Machine-learning estimates, not calculations

SiGe, ordered as zinc blende (the real alloy is random), nearest-neighbour pair of Si at an interstitial site and substitutional Pd on the Si site; ML-HSE06 (remark: shallow levels aren't counted); 0/-1 thermodynamic level (from VBM): 0.95 eV
α-Al2O3, complex of a P_O substitution and an extra, interstitial Cu atom; ML-estimated HSE06; binding energy (positive if they attract) (Fermi level at mid-gap): 1.39 eV
wurtzite GaN, C at a site normally held by N in the first coordination shell of an interstitial Ni atom; estimated HSE06; stabilization energy of the pair in C_N(-1) + Ni_i(0) → C_N–Ni_i(-1): 0.38 eV
4H-SiC, S on Si's site next to interstitial N; ML-predicted HSE06; pair binding energy at total charge +2: 0.43 eV
bixbyite In2O3 (Ia-3), Zr_In substitution paired with interstitial Fe; estimated HSE06; stabilization energy of the pair in Zr_In(+1) + Fe_i(+1) → Zr_In–Fe_i(+2): -0.41 eV
monoclinic HfO2, N(O) diffusing via V(O) [+1]; estimated r2SCAN; long-range migration barrier: 2.31 eV
Cu2O (Pn-3m), C on O's site next to interstitial Cr; ML-predicted HSE06; pair binding energy (C_O(-1) + Cr_i(+1) → C_O–Cr_i(0)): 2.23 eV
zinc-blende GaAs (F-43m), F on As's site next to interstitial C; ML-estimated HSE06; complex binding energy for total charge +1: 1.94 eV